| formula | space group | case | theory | remark | result |
|---|---|---|---|---|---|
| (001)-oriented HGa₃O₅ surface | P2₁ | - | ML-r2SCAN meta-GGA | - | surface energy 1.09 J/m² |
| Sc₃Bi₂S | P4/mmm | - | ML-r2SCAN meta-GGA | - | phonon-limited resistivity at 300 K 48 μΩ cm |
| Pd2Be3Si | P63/mmc | - | ML-r2SCAN meta-GGA | - | formation energy -0.33 eV per atom |
| C₁₀H₁₄NaBr₅O₃ | P1̄ | - | ML-r2SCAN+rVV10 | - | hole mass 8.0 m_e |
| (110)-oriented AlIrBe₂ surface | Fm3̄m | - | ML-r2SCAN meta-GGA | - | work function 4.85 eV |
| BiOCl(001) [P4/nmm]/CdTe(110) [F4̄3m] heterostructure | - | - | ML-r2SCAN+rVV10 with HSE06 band edges | - | valence offset (film less substrate) -2.78 eV |
| CaPbV₂O₈ | P3̄1c | - | ML-r2SCAN+U and HSE06 | - | static dielectric constant 11.1 |
| Ni₆₇Hf₉P₂₄ glass (at.%) | - | - | ML-r2SCAN meta-GGA | a learned potential made the glass; the modulus is about 15% above a fully relaxed glass's | Young's modulus 129 GPa |
| AgAl5S8 | P-4 | Al on S's site | ML-DD-RSH-CAM | further charges may be stable | transition level above valence band (+1/0) 2.12 eV |
| SrHfN₂ | R3̄m | at 300 K | ML-r2SCAN meta-GGA | - | isotopically pure lattice thermal conductivity 6.9 W/(m K) |
| Y₃NbO₇ | Cmcm | vacancy-mediated yttrium self-diffusion, ion charge: 3, path: the easiest | ML-r2SCAN on a learned potential's paths | - | migration barrier 2.25 eV |
| NaTa₀.₂₅Sb₀.₇₅O₃–Sr₀.₅Ca₀.₅Sn₀.₇₅Ge₀.₂₅O₃ heterointerface (substrate: GdScO₃(001)) | - | - | an ML model of a dielectric-dependent hybrid+SOC | this method failed a lab check | electron barrier from the first layer into the second 0.49 eV |